Crystal, Functional, Remark, Result
In0.75Ga0.25As0.8125Sb0.1875/GaSb on InP(001), ML-HSE06 with spin–orbit coupling, this method failed a lab check, valence band offset E_v(In0.75Ga0.25As0.8125Sb0.1875) − E_v(GaSb) -0.5 eV
"Si0.625Ge0.34375Sn0.03125/Si0.5Ge0.5 heterojunction, strained to Si0.5Ge0.5 (001)", ML-HSE06 with spin–orbit coupling, this method failed a lab check, valence band offset E_v(Si0.625Ge0.34375Sn0.03125) − E_v(Si0.5Ge0.5) 0.0 eV
Al0.3125Ga0.6875N/In0.0625Al0.6875Ga0.25N on GaN(0001), ML-HSE06 with spin–orbit coupling, this method failed a lab check, valence band offset E_v(Al0.3125Ga0.6875N) − E_v(In0.0625Al0.6875Ga0.25N) 0.2 eV
"Al0.1875Ga0.8125P0.5625Sb0.4375/Hg0.5Zn0.5S0.875Se0.125 heterojunction, strained to AlAs0.25Sb0.75 (001)", ML-HSE06 with spin–orbit coupling, this method failed a lab check, valence band offset E_v(Al0.1875Ga0.8125P0.5625Sb0.4375) − E_v(Hg0.5Zn0.5S0.875Se0.125) 0.9 eV